# Surrogate-model predictions for possibly hypothetical materials

Ca3AsP2 (space group P-62m) | ML-r²SCAN+rVV10 | directionally averaged lattice thermal conductivity κ_l at 300 K for a monoisotopic composition (Peierls–Boltzmann equation, r2SCAN) 5.7 W m-1 K-1
Ta₇PrS₁₉ (space group P1, No. 1), temperature: 300 | ML-r2SCAN meta-GGA | directionally averaged lattice thermal conductivity κ_l at 300 K for a monoisotopic composition (Peierls–Boltzmann equation, r2SCAN) 2.59 W m-1 K-1